compound, symmetry, system, theory, remark, result
RhAsS3, Pnma, "V on Rh's site, in the growth that favours it most", ML-r2SCAN with HSE06 band edges, further charges may be stable, formation energy in the -1 charge state with the Fermi level at the valence band maximum 1.21 eV
Pt₅Fe₂As, No. 139, -, ML-r²SCAN, -, shear sound velocity 1.77 km s⁻¹